Approximate values from a learned model for possibly hypothetical materials (not simulated directly).

[ML-r²SCAN with HSE06's shift] melt-quenched amorphous S39Sb31Te30 (remark: a learned potential made the glass; this method failed a lab check): predicted Tauc gap = 0.93 eV
[ML-r²SCAN with HSE06's shift] amorphous In89Ge5W6 oxide (remark: a learned potential made the glass; this method failed a lab check): predicted Tauc gap = 2.51 eV
[ML-r²SCAN with HSE06's shift] melt-quenched amorphous As20Fe11Sb69 (remark: a learned potential made the glass; this method failed a lab check): predicted Tauc gap = 0.53 eV
[ML-r²SCAN with HSE06's shift] melt-quenched amorphous La2O3-TeO2-TiO2 (33.3 mol% TeO2 and 27.8 mol% TiO2, balance La2O3) (remark: a learned potential made the glass; this method failed a lab check): predicted Tauc gap = 3.98 eV